Machine-learning estimates for possibly hypothetical materials (not calculations)

Calculations on YAl2Re6 in Cmcm with ML-r2SCAN meta-GGA yield an estimated bandgap of 0.00 eV. Calculations on Ir(111) on MgF2(101) (rutile structure) with ML-r2SCAN+rVV10 with HSE06 band edges yield an E_c − E_F at the interface of 4.03 eV.